ML estimates for possibly hypothetical materials (not first-principles results):

ML-r2SCAN meta-GGA run on cubic AuBe₄Ta in No. 216 finished: ε_2^inter(2 eV) = 21.7
ML-r2SCAN meta-GGA run on orthorhombic Pt₂Ag₃Zn₂Pr₂ in No. 38 finished: ε_2^inter(2 eV) = 14.9
ML-r2SCAN meta-GGA run on orthorhombic Ga₃InBa₄ in No. 55 finished: ε_2^inter(2 eV) = 15.8
ML-r2SCAN meta-GGA run on rhombohedral Pt₂Ag₄LaCa in No. 166 finished: ε_2^inter(2 eV) = 12.5
ML-r2SCAN meta-GGA run on triclinic YbNaP₂S₆ in No. 2 finished: ε_2^inter(2 eV) = 0.481
ML-r2SCAN meta-GGA run on rhombohedral Al₇Zn₂La₃ in No. 166 finished: ε_2^inter(2 eV) = 31.0
ML-r2SCAN meta-GGA run on trigonal ErGeSbRu₂ in No. 156 finished: ε_2^inter(2 eV) = 17.0
ML-r2SCAN meta-GGA run on hexagonal Sn₃Sc₅As in No. 193 finished: ε_2^inter(2 eV) = 19.4
ML-r2SCAN meta-GGA run on monoclinic Ti₆CN₃ in No. 11 finished: ε_2^inter(2 eV) = 18.7
ML-r2SCAN meta-GGA run on orthorhombic CuPt₂Hf in No. 58 finished: ε_2^inter(2 eV) = 21.7
ML-r2SCAN meta-GGA run on Sr4YMg2Ga2Ge5 in P2/m finished: ε_2^inter(2 eV) = 14.8
ML-r2SCAN meta-GGA run on Hf6Ga2N in I4/mmm finished: ε_2^inter(2 eV) = 18.9
ML-r2SCAN meta-GGA run on hexagonal HfScCAs in No. 186 finished: ε_2^inter(2 eV) = 16.2
ML-r2SCAN meta-GGA run on ZrLa2InCo in P4/mmm finished: ε_2^inter(2 eV) = 18.3
ML-r2SCAN meta-GGA run on tetragonal Mo₄Ag₄FeScY in No. 123 finished: ε_2^inter(2 eV) = 25.2
ML-r2SCAN meta-GGA run on rhombohedral WTi₃Mn₂ in No. 166 finished: ε_2^inter(2 eV) = 26.0
ML-r2SCAN meta-GGA run on orthorhombic Ga₆La₅ in No. 65 finished: ε_2^inter(2 eV) = 18.2
ML-r2SCAN meta-GGA run on rhombohedral AuZr₈Ba₃ in No. 160 finished: ε_2^inter(2 eV) = 20.1
ML-r2SCAN meta-GGA run on tetragonal Ga₃CuLa in No. 129 finished: ε_2^inter(2 eV) = 23.4
ML-r2SCAN meta-GGA run on NbAlGa in C2/m finished: ε_2^inter(2 eV) = 21.2
ML-r2SCAN meta-GGA run on cubic AlPdNiMn in No. 216 finished: ε_2^inter(2 eV) = 10.6
ML-r2SCAN meta-GGA run on monoclinic Al₃La₃Si in No. 12 finished: ε_2^inter(2 eV) = 19.9
ML-r2SCAN meta-GGA run on Ca2Cu3Al4Sn in P-4m2 finished: ε_2^inter(2 eV) = 16.2
ML-r2SCAN meta-GGA run on SrMgMn6Pt10 in P42/mmc finished: ε_2^inter(2 eV) = 27.5
ML-r2SCAN meta-GGA run on Hf2IrPd in Cmcm finished: ε_2^inter(2 eV) = 18.1
ML-r2SCAN meta-GGA run on monoclinic HfCrInGe₄MoC in No. 12 finished: ε_2^inter(2 eV) = 25.7
ML-r2SCAN meta-GGA run on monoclinic Rh₂Mg₃P₄ in No. 12 finished: ε_2^inter(2 eV) = 12.8
ML-r2SCAN meta-GGA run on Ti2AlS in R3m finished: ε_2^inter(2 eV) = 19.8
ML-r2SCAN meta-GGA run on orthorhombic AuPdIr₂Mn₄ in No. 63 finished: ε_2^inter(2 eV) = 28.6
ML-r2SCAN+rVV10 run on tetragonal MnNiSr₂N in No. 123 finished: ε_2^inter(2 eV) = 10.3
ML-r2SCAN meta-GGA run on trigonal CuTi₂Hf₆Lu₂Te₈ in No. 164 finished: ε_2^inter(2 eV) = 13.0
ML-r2SCAN meta-GGA run on tetragonal GeZr₂Pt in No. 99 finished: ε_2^inter(2 eV) = 20.5